# Properties predicted by machine learning for known or invented materials (not simulated directly)

We ran ML-r²SCAN+rVV10 on K2 Mg1 Sb2 [P4/mbm, No. 127] and found that its modulus of rigidity (G) is 15.1 GPa.
We ran ML-r²SCAN, quasi-harmonic to first order on NbFe3Pd3Pt2 [C2/m] and found that its average linear CTE at 300 K (r2SCAN) is 11.1 10⁻⁶/K.
When the (110) Ag1 Np1 Pt4 surface [F-43m, No. 216] is calculated with ML-r2SCAN meta-GGA, the surface energy γ is 1.65 J/m².
We ran ML-r2SCAN meta-GGA on Rh2 Ru1 Sn1 Y4 [R-3m, No. 166] and found that its estimated electronic band gap is 0.00 eV.
We ran ML-r²SCAN+rVV10 on amorphous hafnium lanthanum silicon oxynitride (Hf<sub>0.46</sub>La<sub>0.44</sub>Si<sub>0.1</sub>O<sub>0.712</sub>N<sub>0.712</sub>) (remark: a learned potential made the glass) and found that its Young's modulus E is 106 GPa.
When the W(110)–1L ZrNCl interface is calculated with ML-r²SCAN+rVV10, the unrelaxed work of adhesion is 0.42 J/m².
When O8 Pb1 Se24 Si7 Tl40 [C2/m, No. 12] is calculated with ML-r²SCANh, the heat of formation is -0.68 eV per atom.
We ran ML-r²SCAN+rVV10 on amorphous Si63Al31P6 oxide (remark: a learned potential made the glass) and found that its formation energy per atom (E<sub>form</sub>) is -2.97 eV per atom.
When the crystalline NbMo–a-Al<sub>2</sub>O<sub>3</sub> interface is calculated with ML-r2SCAN meta-GGA (remark: a learned potential made the glass; this method failed a lab check), the Φ<sub>m</sub>,eff is 4.11 eV.
When Fm-3m Cu(100) on R-3m BaSiF6(11-20) is calculated with ML-r²SCAN+rVV10 with HSE06 band edges (remark: this method failed a lab check), the φ<sub>Bn</sub> is 3.94 eV.
We ran ML-r2SCAN meta-GGA on the (100) Al2 Au7 In1 surface [I4/mmm, No. 139] and found that its electron work function is 4.69 eV.
We ran ML-HSE06 hybrid DFT on As2 Mn1 S4 [C2/m, No. 12] and found that its estimated electronic band gap is 1.63 eV.
When amorphous Zr<sub>0.48</sub>Y<sub>0.37</sub>Hf<sub>0.15</sub>O<sub>1.81</sub> is calculated with ML-r²SCAN+rVV10 (remark: a learned potential made the glass), the Young's modulus E is 132 GPa.
When BaCuPtSi2 [I-4m2] is calculated with ML-r2SCAN meta-GGA, the estimated electronic band gap is 0.00 eV.
We ran ML-HSE06 with spin–orbit coupling on the In<sub>0.875</sub>Al<sub>0.0625</sub>Ga<sub>0.0625</sub>As–In<sub>0.4375</sub>Al<sub>0.4375</sub>Ga<sub>0.125</sub>As heterointerface on a (001) InP substrate (remark: this method failed a lab check) and found that its valence band step from In<sub>0.4375</sub>Al<sub>0.4375</sub>Ga<sub>0.125</sub>As to In<sub>0.875</sub>Al<sub>0.0625</sub>Ga<sub>0.0625</sub>As is 0.29 eV.
When the Ir(110)–1L MoSSe (Se side down) interface is calculated with ML-r²SCAN+rVV10, the unrelaxed work of adhesion is 1.68 J/m².
When N1 O2 Sc1 Si1 [C2/m, No. 12] is calculated with ML-r2SCAN meta-GGA, the ion-clamped dielectric constant (r²SCAN) is 4.27.
When YRhS3 [P4/nmm] is calculated with ML-r2SCAN meta-GGA, the modulus of rigidity (G) is 48.5 GPa.
When the (100) Si31 Ti1 surface [I-43m, No. 217] is calculated with an ML model of the study of adsorption in HSE06 (starting from r²SCAN's structures), the HSE06 adsorption energy of H is -0.91 eV.
When TiZn2 on ZnO(0001) is calculated with ML-r2SCAN meta-GGA, the interface energy E<sub>int</sub> is -0.95 J/m².
We ran ML-r2SCAN meta-GGA on Ir8Pd5Pt5Au2 [P-31m] and found that its modulus of rigidity (G) is 89 GPa.
When yttrium phosphide [Fm-3m, No. 225] is calculated with ML-r2SCAN meta-GGA, the ρ(300 K) is 27.8 μΩ·cm.
We ran ML-r²SCAN+rVV10 on La(001)/S-ended Ti<sub>2</sub>SC(0001) (remark: this method failed a lab check) and found that its interface separation energy is 2.90 J/m².
We ran ML-r2SCAN meta-GGA on Mo1 O6 Te1 [P2<sub>1</sub>2<sub>1</sub>2, No. 18] (at 300 kelvin) and found that its isotopically pure κ<sub>ph</sub> is 11.1 W m⁻¹ K⁻¹.